Rough figures, taken from calculations and perturbed at random

With approximate HSE06, we obtain for substitutional aluminum on the hafnium sublattice next to a tantalum atom occupying a hafnium site in polar orthorhombic HfO2 (Pca21) a ε(0/-1) referenced to the valence band edge of 4.9 eV. Calculations on the Be_B-C_N complex in bulk hexagonal BN with approximate HSE06 yield an energy of the +1/0 transition below the conduction band bottom of 5.24 eV. With approximate HSE06 hybrid DFT, we obtain for Si on C's site next to vanadium (V, which isn't a vacancy) on Si's site in 4H-SiC (P63mc) a transition level above valence band (+3/+2) of 0.21 eV. Calculations on C on As's site next to interstitial H in cubic BAs (F-43m) with approximate HSE06 yield a binding energy of the neutral pair of 2.51 eV. With approximate HSE06, we obtain for a complex of N at an O site and a Mg vacancy in rock-salt MgO (remark: N_O–v_Mg can rearrange into a lower defect) a E(-1/-2) − E_VBM of 2.76 eV. Calculations on diffusing Zr interstitials, q = +4 in Y3Al5O12 (garnet) with approximate r2SCAN (remark: In r2SCAN a form with the displaced host atom further from the guest, or the host further rearranged, lies up to 0.2 eV below the lowest compact form) yield a migration enthalpy (in all three dimensions) of 1.59 eV. With approximate HSE06, we obtain for vacancy-assisted S on O sites (with V_O), q = +2 in GeO2 (P3121) (α-quartz) a migration barrier (along [0 0 1]) of 3.04 eV. With approximate HSE06, we obtain for the nearest-neighbour configuration of the Mg_Al substitutional defect and a vacancy left by a missing Al atom in α-Al2O3 (remark: Mg_Al–v_Al(-4) may not be converged; Mg_Al–v_Al can rearrange into a lower defect) a E(-3/-4) − E_VBM of 2.89 eV. Calculations on a complex of a N_O substitution and S at an O site in α-quartz SiO2 (P3221) with approximate HSE06 yield a complex binding energy for total charge 0 of 0.13 eV. With approximate HSE06, we obtain for F on O's site next to N on O's site in ZrSiO4 (I41/amd) a transition level for +1/0 relative to the VBM of 2.55 eV. Calculations on Nb on Mo's site next to O on S's site in bulk 2H-MoS2 with approximate HSE06 yield a binding energy in the neutral charge state of 0.48 eV. Calculations on vacancy-assisted Al on Ir sites (with V_Ir) in fcc Ir with approximate r2SCAN yield a diffusion barrier (in all three dimensions) of 2.44 eV. With approximate HSE06, we obtain for a complex of B at a Ga site and a F_i interstitial in wurtzite GaN (remark: B_Ga–F_i can rearrange into a lower defect; F_i can rearrange into a lower defect) a binding energy of the neutral pair of 1.36 eV. With approximate HSE06, we obtain for P_Te–V_Te pair in the +1 charge state in ZnTe (F-43m) (zinc-blende) an activation energy for migration (in all three dimensions) of 2.77 eV. Calculations on a nearest-neighbor pair of a H interstitial and C substituting for O in monoclinic ZrO2 (P21/c) with approximate HSE06 yield a stabilization energy of the pair in C_O(+2) + H_i(+1) → C_O–H_i(+3) of 1.25 eV. Calculations on a vacant O site next to a V_O vacancy in Hf0.5Zr0.5O2 in hafnia's polar orthorhombic form, with Hf and Zr in alternate (001) planes with approximate HSE06 yield a binding energy for all-neutral constituents of -0.47 eV.